Estimates from a network trained on simulations for possibly hypothetical materials (not simulated directly).

ML-r2SCAN+rVV10 gives Ba8AuBi5 (space group I-4, tetragonal) an estimated band-gap energy of 0.8 eV.

ML-vdW-DF3-opt2 predicts that Hf2ZrV10Te5 (space group P6/m, hexagonal) has an estimated band-gap energy of 0.0 eV.